# Machine-learning estimates for possibly hypothetical materials

When AcCu8Cr7O16 (space group Cmcm) is calculated with ML-HSE06 hybrid DFT, the estimated band gap is 2.11 eV.

When InAsO4 (space group P212121) is calculated with ML-HSE06 hybrid DFT, the estimated band gap is 3.89 eV.

When crystalline TiAlN2 on a-HfSiO4, with 7 interfacial O atoms per nm² is calculated with ML-r2SCAN meta-GGA (remark: a learned potential made the glass; this method failed a lab check), the effective work function is 5.98 eV.

When the Ti3Sb–CdS(10-10) interface is calculated with ML-r2SCAN with HSE06 band edges (remark: this method failed a lab check), the electron barrier is 0.04 eV.

When amorphous Ni0.67W0.22Co0.11 is calculated with ML-r2SCAN meta-GGA (remark: a learned potential made the glass), the formation energy is 0.14 eV/atom.

When amorphous Nb46Zr37Mg17 oxide is calculated with ML-r2SCAN with HSE06's shift (remark: a learned potential made the glass; this method failed a lab check), the estimated Tauc gap is 4.37 eV.

When the GaSb/CdSeTe (Te content 50%) interface, pseudomorphic on InP(001) is calculated with ML-HSE06 with spin–orbit coupling (remark: this method failed a lab check), the hole barrier from the first layer into the second is 0.97 eV.

We ran ML-r2SCAN+rVV10 on Ba8RhAs3I4 (space group R-3m, No. 166) and found that its mean electron effective mass is 1.12 electron masses.